Estimated by a model fitted to DFT

a Nb4AlC3(0001) [P63/mmc]/Rb2Se(110) [Fm-3m] junction was studied in estimated r²SCAN+rVV10 (remark: this method failed a lab check: work of separation), where its work of separation equals 1 J m⁻². a Cu6Sn5(100) [C2/c]/Mg(10-11) [P63/mmc] junction was studied in estimated r²SCAN+rVV10, where its work of separation equals 1.7 J m⁻².